Surrogate-model predictions

I4/mcm BaTe2(112) grown on Fd-3m ZnAl2S4(110); surrogate r2SCAN+rVV10; work of separation 0.6 J/m²